Estimated by a model fitted to DFT

| Formula | Case | Method | Remark | +2/0 level relative to the VBM [eV] |
|---|---|---|---|---|
| monoclinic HfO2 | substitutional P on the Hf sublattice next to a Li atom at an interstitial site | surrogate HSE06 | shallow levels aren't counted | 3.81 |